Machine-learning estimates, not calculations

Hf0.5Zr0.5O2 in hafnia's polar orthorhombic form, with Hf and Zr in alternate (001) planes, Al on Zr's site next to interstitial F / ML-predicted HSE06 (remark: shallow levels aren't counted) / 0/-2 ionization level above the VBM 1.77 eV
Si2N2O [Cmc21], +4 state of Hf(i), orthorhombic / surrogate HSE06 / activation energy for migration 1.58 eV
4H-SiC, Be on Si's site next to Lu on C's site / ML-estimated HSE06 / binding energy when E_F lies at the valence band's top 3.65 eV
ZrSiO4 [I41/amd], Ta migration by the interstitial mechanism, zircon-type, charge +3 / ML-estimated HSE06 / migration energy 1.03 eV
zinc-blende GaAs [F-43m], Sn on the Ga sublattice adjacent to Ca at a site normally held by Ga / surrogate HSE06 / binding energy when E_F lies at the valence band's top 0.26 eV
tetragonal SrTiO3, Ag on Ti's site next to interstitial H / ML-HSE06 / complex binding energy, Ag_Ti(-1) + H_i(+1) → Ag_Ti–H_i(0) 0.31 eV
germanium, complex of substitutional Al on the Ge sublattice and a F atom occupying a Ge site / ML-predicted HSE06 / pair binding energy at total charge +2 1.75 eV
HfO2 [Pca21], Lu_Hf + V_Hf complex in charge state -5, polar orthorhombic / surrogate HSE06 / hopping barrier for long-range diffusion 2.97 eV
β-Ga2O3, B-on-Ga substitution and the Mg-on-Ga substitution on neighbouring sites / ML-estimated HSE06 / complex binding energy, B_Ga(+1) + Mg_Ga(0) → B_Ga–Mg_Ga(+1) 0.58 eV
silicon, complex of Sb on the Si site and Zn replacing a Si atom / ML-predicted HSE06 / complex binding energy with E_F at the conduction band's bottom 1.2 eV
wurtzite GaN, O_N-Li_i pair / ML-estimated HSE06 / binding energy with the Fermi level at the conduction band's bottom -0.33 eV
ZnTe [F-43m], antimony on the zinc site paired with a Te_i interstitial / surrogate HSE06 (remark: shallow levels aren't counted) / transition level above valence band (0/-1) 1.36 eV
zinc-blende ZnSe, nearest-neighbor pair of interstitial N and Ga at a Zn site / estimated HSE06 (remark: shallow levels aren't counted) / transition level above valence band (+1/0) 0.49 eV
2H-WS2 [P63/mmc], Mg on W's site next to Mo on W's site / ML-estimated HSE06 / charge-conserving binding energy for Mg_W(-2) + Mo_W(0) → Mg_W–Mo_W(-2) -0.11 eV
TiO2, F on the O site paired with a O vacancy, q = +3, anatase / ML-predicted r2SCAN / hopping barrier for long-range diffusion 1.31 eV
α-Al2O3 [R-3c], F on O's site next to Sn on Al's site / ML-estimated HSE06 / energy released by the reaction F_O(-1) + Sn_Al(-1) → F_O–Sn_Al(-2) 1.99 eV